Estimates from a network trained on simulations for known or invented materials (not simulated directly)

At the ML-r2SCAN with HSE06 band edges level, a nitrogen atom occupying an oxygen lattice site (NO) in Ti3Sn7O20 (space group Cmmm) (remark: further charges may be stable) shows a transition level above valence band (0/-1) of 2.0 eV.
According to ML-r2SCAN, Na3MnCr2InS7 (space group P2_1) has a shear modulus of 22 GPa.